Estimates for ideal, clean interfaces

With estimated r²SCAN+rVV10, we obtain for Pm-3m ZrIr3(100) on P-6m2 GaSe(0001) (remark: this method failed a lab check: work of separation) an ideal work of separation (W_sep) of 1.24 J/m^2.